Machine-learning estimates, not calculations

| Compound | Functional | Remark | Work of separation [J/m²] |
|---|---|---|---|
| P-3m1 CaMg2N2(0001) on Pn-3m SiC2N4(111) | ML-estimated r2SCAN+rVV10 | - | 1.5 |
| P6_3/mcm Hf5Ge3(10-10) deposited on F-43m aluminum arsenide (100) | ML-estimated r2SCAN+rVV10 | this method failed a lab check: work of separation | 2.7 |